Estimates, from a fitted model

# ML-estimated energy of formation [eV/at.]; ML-estimated Debye characteristic temperature [kelvin]
LaCd0.45Ni4.55: -0.24 330
PdPt2: -0.01 256
RbMnCl4: -1.65 168
HoAlS3: -1.84 316
Hf0.9Ho0.1Ta0.56: -0.08 187
BiS0.67Se0.33I (Pnma): -0.39 133
Eu1.83Ta15S30.08Te1.92: -1.25 249
La3Re2Cl17: -1.79 177
K2CoBr4: -1.48 151
KYHg2I8: -0.95 97.6
Ag2SiTe3: -0.13 152
LaFe13: 0.01 389
SeO4: -0.20 194
MgH2SeO5: -1.51 440
Fe3Pt20As6 (Fm-3m, No. 225): -0.26 228
SnH9Si4Cl3: -0.28 199
SiB2: -0.11 1032
TiCu2Ga (Fm-3m, No. 225): -0.29 352
PrCo12B6 (Cmc2_1, No. 36): -0.30 518
Mn7GeO12: -2.03 527
Sb3.6As0.4 (R-3m, No. 166): -0.05 207
Au3Bi: 0.03 139
Y2MnNi6: -0.36 330
NaDyF4: -4.00 366